Summary
Sr2S1.2Re0.8O6
ML-estimated static dielectric constant ε(0): 14.1